Surrogate-model predictions

At the surrogate r2SCAN+rVV10 level, CoGe2(110) with a Pd(111) overlayer shows a work of separation per unit area of 3.66 J m⁻².